Surrogate-model predictions

estimated DFT-HSE06 run on alpha-quartz SiO2 (space group P3_221), Zn–Re defect pair (Zn_Si–Re_Si) (remark: shallow levels aren't counted) finished: (0/-1) acceptor level above the valence band = 3.24 eV
surrogate DFT-HSE06 run on monoclinic HfO2 (space group P2_1/c), Se–Al defect pair (Se_O–Al_Hf) (remark: shallow levels aren't counted) finished: (+7/+5) transition level above the valence band = 0.54 eV
ML-predicted DFT-HSE06 run on C-type Y2O3, Ni–Be defect pair (Ni_i–Be_Y) (remark: shallow levels aren't counted) finished: (-1/-2) double acceptor level above the valence band = 5.36 eV
ML-DFT-HSE06 run on α-quartz GeO2 (space group P3_121), Li–vacancy defect pair (Li_i–V_O) (remark: shallow levels aren't counted) finished: (+3/+1) transition level above the valence band = 2.01 eV
ML-predicted DFT-HSE06 run on 4H-SiC, P–Br defect pair (P_C–Br_Si) (remark: shallow levels aren't counted) finished: (+1/0) donor level above the valence band = 1.99 eV
ML-DFT-HSE06 run on α-Al2O3, Na–Mn defect pair (Na_i–Mn_Al) (remark: shallow levels aren't counted) finished: (0/-1) acceptor level above the valence band = 6.8 eV
ML-DFT-HSE06 run on bixbyite In2O3 (space group Ia-3), F–O defect pair (F_i–O_In) (remark: shallow levels aren't counted) finished: (+2/+1) double donor level above the valence band = 0.41 eV
ML-estimated DFT-HSE06 run on AlN, Zn–Sb defect pair (Zn_Al–Sb_Al) (remark: shallow levels aren't counted) finished: (+1/-1) transition level above the valence band = 4.09 eV
ML-predicted DFT-HSE06 run on diamond cubic Si (space group Fd-3m), Se on Si's site next to interstitial vanadium (V, which isn't a vacancy) (remark: shallow levels aren't counted) finished: (+2/+1) double donor level above the valence band = 0.12 eV
ML-estimated DFT-HSE06 run on c-BAs, Sr–O defect pair (Sr_B–O_As) (remark: shallow levels aren't counted) finished: (+1/0) donor level above the valence band = 0.37 eV
ML-estimated DFT-HSE06 run on monoclinic ZrO2, Na–B defect pair (Na_i–B_Zr) (remark: shallow levels aren't counted) finished: (-1/-2) double acceptor level above the valence band = 4.87 eV
estimated DFT-HSE06 run on β-Si3N4 (space group P6_3/m), P–Fe defect pair (P_Si–Fe_Si) (remark: shallow levels aren't counted) finished: (-1/-3) transition level above the valence band = 4.95 eV
surrogate DFT-HSE06 run on hexagonal La2O3 (space group P-3m1), Cr–C defect pair (Cr_i–C_La) (remark: shallow levels aren't counted) finished: (+7/+5) transition level above the valence band = 0.17 eV
surrogate DFT-HSE06 run on cubic Sc2O3, P–Cl defect pair (P_O–Cl_O) (remark: shallow levels aren't counted) finished: (+8/+6) transition level above the valence band = 0.76 eV
estimated DFT-HSE06 run on Ge, C–Y defect pair (C_i–Y_Ge) (remark: shallow levels aren't counted) finished: (0/-1) acceptor level above the valence band = 0.46 eV
estimated DFT-HSE06 run on tetragonal SrTiO3, Li–Be defect pair (Li_Ti–Be_Sr) (remark: shallow levels aren't counted) finished: (0/-1) acceptor level above the valence band = 0.62 eV